Estimates from a network trained on simulations for known or invented materials:

According to ML-DD-RSH-CAM, S vacancy in Na2GaAlS4 (I-4) (remark: further charges may be stable) has a (0/1-) thermodynamic transition level above the valence band edge of 4.4 eV.

At the ML-DFT-HSE06 level, O vacancy in Sc3SbO3 (C2/m) (remark: further charges may be stable) shows a (0/1-) thermodynamic transition level above the valence band edge of 0.3 eV.

According to ML-DFT-HSE06, O$_{i}$ in Dy3 Gd3 O8 (P$\bar{3}$1m, no. 162) (remark: further charges may be stable; 4f levels left out) has a (0/1-) thermodynamic transition level above the valence band edge of 0.4 eV.

At the ML-DFT-HSE06 level, O vacancy in Lu2Hf2O7 (Fd-3m) (remark: further charges may be stable) shows a (0/1-) thermodynamic transition level above the valence band edge of 4.4 eV.

According to ML-DFT-HSE06, V$_{H}$ in Ag1 B7 H7 O4 (P2$_1$/c, no. 14) (remark: further charges may be stable) has a (0/1-) thermodynamic transition level above the valence band edge of 3.2 eV.

At the ML-DFT-HSE06 level, S$_{Se}$ in Mg1 Se2 (Pa$\bar{3}$, no. 205) (remark: further charges may be stable) shows a (0/1-) thermodynamic transition level above the valence band edge of 2.3 eV.

According to ML-r²SCAN with HSE06 band edges, Cu$_{La}$ in La1 O12 Sc7 (C2/c, no. 15) (remark: further charges may be stable) has a (0/1-) thermodynamic transition level above the valence band edge of 1.9 eV.

At the ML-r²SCAN+rVV10 with HSE06 band edges level, C$_{P}$ in Ca3 P4 (Fdd2, no. 43) (remark: further charges may be stable) shows a (0/1-) thermodynamic transition level above the valence band edge of 1.1 eV.

At the ML-DFT-HSE06 level, Al$_{Ge}$ in Cd2 Ge1 S4 (Pnma, no. 62) (remark: further charges may be stable) shows a (0/1-) thermodynamic transition level above the valence band edge of 0.3 eV.

At the ML-r²SCAN with HSE06 band edges level, F$_{Te}$ in Ge1 Rh1 Te1 (Pbca, no. 61) (remark: further charges may be stable) shows a (0/1-) thermodynamic transition level above the valence band edge of 0.4 eV.

At the ML-DFT-HSE06 level, P on Si's site in SiSe2 (Ibam) (remark: further charges may be stable) shows a (0/1-) thermodynamic transition level above the valence band edge of 1.7 eV.

According to ML-r²SCAN+rVV10 with HSE06 band edges, Li$_{Hg}$ in mercury sulfide (HgS) (F$\bar{4}$3m, no. 216) (remark: further charges may be stable) has a (0/1-) thermodynamic transition level above the valence band edge of 0.0 eV.